Machine-learning estimates, not calculations

Calculations on a Pm-3m BaSnO3(110)/Pnma GdAlO3(100) junction with ML-estimated r2SCAN+rVV10 yield a work of separation of 2.1 J/m2.
With ML-estimated r2SCAN+rVV10, we obtain for a Fm-3m YH2(111)/Cmcm V2B3(010) junction a work of separation of 2.7 J/m2.
Calculations on Pm-3m PaIr3(100) on Fm-3m Co2MnAl(110) with ML-estimated r2SCAN+rVV10 yield a work of separation of 4.7 J/m2.
With ML-estimated r2SCAN+rVV10, we obtain for a Pm-3m ThRh3(111)/Pm-3m HoHg(111) junction a work of separation of 3.2 J/m2.
With ML-estimated r2SCAN+rVV10, we obtain for a Fm-3m HoTe(100)/Fmmm Cs2P3(001) junction (remark: this method failed a lab check: work of separation) a work of separation of 0.2 J/m2.
Calculations on a P4_2/nmc ZrO2(100)/Immm LiC(011) junction with ML-estimated r2SCAN+rVV10 yield a work of separation of 1.5 J/m2.
With ML-estimated r2SCAN+rVV10, we obtain for In(101) on top of rock salt-type SrO(110) (remark: this method failed a lab check: a work of adhesion's change between two substrates) a work of separation of 1.3 J/m2.
With ML-estimated r2SCAN+rVV10, we obtain for Pm-3m NbIr3(110) on R-3m Sb2Te3(0001) (remark: this method failed a lab check: work of separation) a work of separation of 2.5 J/m2.
Calculations on Pm-3m NdCd(100) on Amm2 BaTiO3(010) with ML-estimated r2SCAN+rVV10 (remark: this method failed a lab check: work of separation) yield a work of separation of 2 J/m2.
With ML-estimated r2SCAN+rVV10, we obtain for a Fd-3m HfW2(111)/Im-3m Nb(110) junction a work of separation of 5.8 J/m2.
With ML-estimated r2SCAN+rVV10, we obtain for Cu(111) on O-ended PdCoO2(0001) (delafossite structure) (remark: this method has passed no lab check, and failed one on pairs that react) a work of separation of 3 J/m2.
With ML-estimated r2SCAN+rVV10, we obtain for Immm Nb3B4(001) on I-42m V3S(110) a work of separation of 4.9 J/m2.
With ML-estimated r2SCAN+rVV10, we obtain for Im-3m Na(110) on P-1 CaGe2O5(010) (remark: this method failed a lab check: work of separation) a work of separation of 0.7 J/m2.
With ML-estimated r2SCAN+rVV10, we obtain for a Cmcm Pd3Te2(010)/F-43m CdS(110) junction (remark: this method failed a lab check: work of separation) a work of separation of 0.8 J/m2.
Calculations on an Im-3m Ir3Ge7(110)/F-43m BN(110) junction with ML-estimated r2SCAN+rVV10 (remark: this method failed a lab check: work of separation) yield a work of separation of 1.1 J/m2.
Calculations on I4/m XeIF7(001) on Fm-3m CdO(100) with ML-estimated r2SCAN+rVV10 yield a work of separation of 0.2 J/m2.
With ML-estimated r2SCAN+rVV10, we obtain for TiAl(101) on top of delafossite-type PdCoO2(01−12) (remark: this method has passed no lab check, and failed one on pairs that react) a work of separation of 3.5 J/m2.
Calculations on P63/mmc AuSn(10-11) on I4/mcm TiSb2(101) with ML-estimated r2SCAN+rVV10 yield a work of separation of 1.3 J/m2.
With ML-estimated r2SCAN+rVV10, we obtain for a Fm-3m Cu(111)/P4_12_12 SiO2(101) junction (remark: this method failed a lab check: work of separation) a work of separation of 1.7 J/m2.
Calculations on Pt(001) on B-ended NbB2(0001) (aluminium diboride structure) with ML-estimated r2SCAN+rVV10 (remark: this method has passed no lab check, and failed one on pairs that react) yield a work of separation of 4.7 J/m2.
Calculations on a P6_3/mmc Ti3SiC2(10-12)/F-43m BP(110) junction with ML-estimated r2SCAN+rVV10 (remark: this method failed a lab check: work of separation) yield a work of separation of 2.6 J/m2.
Calculations on I41md TaP(103) on P42/mnm Ti2N(111) with ML-estimated r2SCAN+rVV10 yield a work of separation of 3.6 J/m2.
Calculations on a P4/nmm PaAs2(001)/C2/m Ni3Sn4(20-1) junction with ML-estimated r2SCAN+rVV10 yield a work of separation of 1.5 J/m2.
With ML-estimated r2SCAN+rVV10, we obtain for a Fd-3m YRh2(110)/F-43m GaP(100) junction (remark: this method failed a lab check: work of separation) a work of separation of 3.3 J/m2.
Calculations on R-3m Bi2Te2Se(0001) on P-3m1 MgCl2(0001) with ML-estimated r2SCAN+rVV10 yield a work of separation of 0.2 J/m2.
Calculations on Pm-3m ZrRu(100) on P63/mmc Be(0001) with ML-estimated r2SCAN+rVV10 yield a work of separation of 4.3 J/m2.
With ML-estimated r2SCAN+rVV10, we obtain for a P-62m NaO(10-10)/P4_2/mnm NiF2(110) junction a work of separation of 1 J/m2.
With ML-estimated r2SCAN+rVV10, we obtain for a Pm-3m CoGa(110)/I4/mcm BaTe2(112) junction (remark: this method failed a lab check: work of separation) a work of separation of 1.1 J/m2.
With ML-estimated r2SCAN+rVV10, we obtain for Pnma Cr3C(010) on P42/nmc ZrO2(100) (remark: this method failed a lab check: work of separation) a work of separation of 2.7 J/m2.
With ML-estimated r2SCAN+rVV10, we obtain for a Fm-3m CoSi2(111)/F-43m GaN(111)A junction (remark: this method failed a lab check: work of separation) a work of separation of 2.7 J/m2.
With ML-estimated r2SCAN+rVV10, we obtain for a Fm-3m CeO2(111)/Fm-3m NaF(100) junction a work of separation of 0.5 J/m2.
Calculations on a P4/mmm PdHg(110)/P-6m2 MoP(10-11) junction with ML-estimated r2SCAN+rVV10 yield a work of separation of 2.6 J/m2.